{"compound": "magnesium pyroarsenate", "space_group": "Fd-3m, no. 227", "method": "ML-r2SCAN", "compression modulus [GPa]": 205}
{"compound": "Hf2MnSr3O9", "space_group": "Cmcm, no. 63", "method": "ML-r²SCAN+U", "compression modulus [GPa]": 177}
{"compound": "Au2La3N", "space_group": "Cmcm, no. 63", "method": "ML-r2SCAN", "compression modulus [GPa]": 69}
{"compound": "Co2Mg23La6P9", "space_group": "P1, no. 1", "method": "ML-PBEsol", "compression modulus [GPa]": 56}
{"compound": "PbPd6Sn3Mn2F32", "space_group": "P2_1/c, no. 14", "method": "ML-r2SCAN", "compression modulus [GPa]": 39}
{"compound": "CaYO2(O2)", "space_group": "Cm", "method": "ML-r²SCAN+rVV10", "compression modulus [GPa]": 92}
{"compound": "AgAuO2", "space_group": "I4122", "method": "ML-r2SCAN", "compression modulus [GPa]": 88}
{"compound": "Pd3In3Zn9Gd", "space_group": "P-4m2, no. 115", "method": "ML-r2SCAN", "compression modulus [GPa]": 98}
{"compound": "CuSbCl6", "space_group": "R-3", "method": "ML-r2SCAN", "compression modulus [GPa]": 14}
{"compound": "HfLi2Te3", "space_group": "C2/m, no. 12", "method": "ML-r2SCAN", "compression modulus [GPa]": 33}
{"compound": "Rh2Pt4Pd2Sn3In2", "space_group": "Imm2, no. 44", "method": "ML-r2SCAN", "compression modulus [GPa]": 165}
{"compound": "BiP2SbO8", "space_group": "C2", "method": "ML-r2SCAN", "compression modulus [GPa]": 45}